Machine-learning estimates, not calculations

{"formula": "germanium", "case": "interstitial C atom and Bi on the Ge sublattice on neighbouring sites", "xc": "surrogate HSE06", "binding energy (positive if they attract) (between neutral defects) [eV]": 0.69}
{"formula": "bixbyite In2O3", "sg": "Ia-3", "case": "Te on the O sublattice with substitutional Ca on the In site as its nearest neighbour", "xc": "ML-estimated HSE06", "remark": "shallow levels aren't counted", "E(+1/-1) − E_VBM [eV]": 1.91}
{"formula": "zinc-blende SiGe", "sg": "F-43m", "case": "Sb at a site normally held by Si and an extra Na atom between lattice sites on neighbouring sites, an ordered alloy", "xc": "surrogate HSE06", "remark": "shallow levels aren't counted", "transition level for +2/0 relative to the VBM [eV]": 0.91}
{"formula": "HfO2", "sg": "Pca21", "case": "Y occupying one Hf site and the Sn-on-Hf substitution side by side", "xc": "ML-estimated HSE06", "remark": "shallow levels aren't counted", "-1/-3 ionization level above the VBM [eV]": 4.8}
{"formula": "3C-SiC", "sg": "F-43m", "case": "Mg_Si-Re_C pair", "xc": "ML-estimated HSE06", "remark": "shallow levels aren't counted", "energy of the +1/0 transition above the valence band top [eV]": 1.67}
{"formula": "Si3N4", "sg": "P63/m", "case": "C_int^+2, β-phase", "xc": "surrogate r2SCAN", "kinetic barrier to long-range diffusion [eV]": 0.8}
{"formula": "wurtzite AlN", "sg": "P63mc", "case": "C on Al's site next to Ca on Al's site", "xc": "estimated HSE06", "energy gain upon C_Al(-2) + Ca_Al(-1) → C_Al–Ca_Al(-3) [eV]": 0.02}
{"formula": "alpha-quartz SiO2", "sg": "P3221", "case": "Cd on the Si sublattice next to one C atom in place of a host Si atom", "xc": "surrogate HSE06", "reaction energy gain for C_Si(0) + Cd_Si(0) → C_Si–Cd_Si(0) [eV]": 1.51}